Estimated by a model fitted to DFT

According to estimated r2SCAN+rVV10, a RuAl(110)/Cu2O(111) stack (remark: this method failed a lab check: a work of adhesion's change between two substrates) has an ideal work of separation (W_sep) of 2.47 J/m2.
According to estimated r2SCAN+rVV10, a MgMoN2(10-12) [P63/mmc]/Pb2ZrTiO6(110) [I4mm] [perovskite (100)] stack has a separation work of 1.89 J/m2.